{"formula": "amorphous P34La2.2O15.3N48.5", "xc": "ML-r2SCAN with HSE06's shift", "remark": "a learned potential made the glass; this method failed a lab check", "predicted optical gap E_opt from Tauc extrapolation [eV]": 4.95}
{"formula": "Zn2P2O7", "sg": "P-1", "xc": "ML-r2SCAN+rVV10", "shear modulus μ [GPa]": 48.4}